| Crystal | Space group | Theory | Resistivity times mean free path along best axis [×10⁻¹⁶ Ω m²] |
|---|---|---|---|
| strontium iron arsenide | I4/mmm | ML-r2SCAN | 169 |